Estimates, from a fitted model

For each compound: ML-estimated forbidden gap [electronvolts]; ML-estimated bulk modulus [GPa]; ML-estimated θ_D [K]
Pb0.36Sr0.64Se = 1.65, 43.7, 210
N0.98C0.02 = 7.53, 3.03, 100
Rb3Ag0.3Na0.7W2O8 = 4.11, 36.2, 230
KV3(TeO6)2 = 2.56, 49.1, 330
B9P2BrO18 = 7.13, 59, 560
Sn2SiSe4 = 1.57, 24.1, 180
CuGa0.78In0.22S2 = 2.15, 84, 330
Mg0.83Sn0.17S = 2.84, 66, 420
Mg2Ge0.97Sn0.03 = 0.65, 53, 480
La2NiB4O10 = 4.34, 135, 540
MnBi2O4 = 2.16, 53, 240
Ca1.86Sr0.14RuO4 = 0.97, 127, 400
SrFBiS1.95Se0.05 = 1.01, 54, 230
Ba2OS = 3.49, 54, 220
BrH6LiO9Tb2 = 4.60, 60, 370
Ba4Bi3S8Cl = 1.43, 38.6, 210
Cu1.72Mg1.16Sn0.9405Ge0.0495Se4 = 1.25, 55, 240
Ba3SmScO6 = 4.27, 98, 330
Ba2CdCo2O6 (space group C2/m) = 1.16, 110, 320
AgBiAs0.4P1.6S6 = 1.67, 33.3, 220
BaGeI4O12 = 4.13, 36.5, 240
Li2Ga2GeSe6 (space group Cc) = 2.60, 33.1, 240
Cd2GdInS5 = 2.29, 65, 240
SrTiWO6 = 3.28, 103, 400
In1.8Cu0.2Se2.5 = 1.26, 36.4, 180
Eu3WO6I3 = 2.05, 60, 220
CsIrCdSe3 = 1.29, 26.3, 150
Rb2Si(PSe3)2 = 2.11, 15.6, 150
Ba3V2Ge2S12 = 1.61, 33.2, 240
LaBiSbClO4 = 2.21, 72, 290
HoK0.9Te2Ag0.1O6 = 3.41, 42.5, 260
In0.94Ga0.06N = 1.04, 133, 390